Rough figures, taken from calculations and perturbed at random

monoclinic HfO₂, complex of a missing O atom and a substitutional S impurity at the O site
functional: approximate DFT-HSE06
remark: S_O–v_O(+6) is lower with its parts further apart; S_O–v_O(+6) has rearranged away from the named sites; S_O–v_O(+6) may not be converged; the host may rearrange around S_O–v_O(+6); a level of S_O–v_O may be missing
association energy (S_O⁴⁺ + v_O²⁺ ⇌ (S_O-v_O)⁶⁺, isolated defects minus complex): -0.92 eV